Within ML-r2SCAN+rVV10 with HSE06 band edges, a TaC(100)/BiTaO4(010) Schottky contact (remark: this method failed a lab check) is found to have an electron barrier of 1.36 eV.